# Approximate values from a learned model

Calculations on Rb2FeF5 [#62] with ML-r2SCAN+U and HSE06 yield a static k value of 7.1. Calculations on the GaN(10-10)–Fe3Ge interface with ML-r2SCAN yield an interface energy of 2.66 J m⁻².